Surrogate-model predictions

ML-estimated r²SCAN+rVV10 run on cubic YAg(110)/cubic NdZn(111) junction finished: work of separation (WoS) = 2.08 J m⁻²
ML-estimated r²SCAN+rVV10 run on orthorhombic NiSi(001)/cubic LiAlGe(110) junction (remark: this method failed a lab check: work of separation) finished: work of separation (WoS) = 1.93 J m⁻²
ML-estimated r²SCAN+rVV10 run on hexagonal WN(0001)/tetragonal CoSn2(100) junction finished: work of separation (WoS) = 2.8 J m⁻²
ML-estimated r²SCAN+rVV10 run on monoclinic Ba3P14(010)/tetragonal SnO2(100) junction finished: work of separation (WoS) = 0.88 J m⁻²
ML-estimated r²SCAN+rVV10 run on Pm-3m TmTl(100) on R-3m RbSmS2(0001) (remark: this method failed a lab check: work of separation) finished: work of separation (WoS) = 0.44 J m⁻²
ML-estimated r²SCAN+rVV10 run on rhombohedral InSe(0001)/tetragonal BaSe3(101) junction finished: work of separation (WoS) = 0.28 J m⁻²
ML-estimated r²SCAN+rVV10 run on tetragonal Nb5Ge3(110)/cubic Nb3Ge(110) junction finished: work of separation (WoS) = 4.52 J m⁻²
ML-estimated r²SCAN+rVV10 run on cubic Pt(100)/orthorhombic ZrGe(010) junction finished: work of separation (WoS) = 4.61 J m⁻²
ML-estimated r²SCAN+rVV10 run on hexagonal Sm(0001)/rhombohedral Al2O3(0001) junction (remark: this method failed a lab check: work of separation) finished: work of separation (WoS) = 1.86 J m⁻²
ML-estimated r²SCAN+rVV10 run on cubic HoMg(110)/tetragonal Ir3Si(101) junction finished: work of separation (WoS) = 4.14 J m⁻²
ML-estimated r²SCAN+rVV10 run on cubic YB12(111)/tetragonal MnAl(001) junction finished: work of separation (WoS) = 5.05 J m⁻²
ML-estimated r²SCAN+rVV10 run on Cr(110) on Ti2N(101) (anti-rutile structure) (remark: this method has passed no lab check, and failed one on pairs that react) finished: interfacial cleavage energy = 3.13 J m⁻²